These calculated values have been blurred a little, so none is exact

compound; space group; system; method; result
α-Al2O3; R-3c; Si on Al's site next to Zn on Al's site; approximate HSE06 hybrid DFT; transition level ε(1+/0) measured down from the CBM 8.23 eV
rhombohedral perovskite lanthanum aluminate; -; aluminum–oxygen divacancy (V_Al–V_O); approximate HSE06 hybrid DFT; transition level ε(1-/2-) measured down from the CBM 0.48 eV